Estimates, from a fitted model

# ML-estimated Debye temperature Θ_D [K]
AlCuSbCo: 320
La0.96Tb0.04: 145
ZrMnSn: 333
Ba0.42Ni4Sb5.81Sn6.19: 270
Li3Cu: 289
Nb3S7: 288
La0.4Gd0.6Cl3: 225
Ho3BS0.02W0.98O9: 397
Al2Rh: 467
GdAg2Ge2: 262
As2Te: 222
MgNi2P2: 414
Sr8Ga9.75Si36.25: 396
CuZn1.8Cd0.2InS4: 299
CaHf2Sn: 232
Au0.2Pt0.8Te2: 199
CH6ICl5O2F5: 185
GdAuAs2: 221
BePbPr: 256
Er2FeGe2: 306
Zr0.95Hf0.05N0.935: 550
InSn4Sr2: 184
Co2.09Mn1.01Ge0.36P0.54: 437
SrCu2As1.8Sb0.2: 238
NaSSc4: 364
GdSb2: 211
B2IIr2: 219
YbFe2: 272
BiFeZr: 260
As7Au3Sn (P21/m, #11): 230
AgP: 235
Hf0.76Sc0.24Al3: 467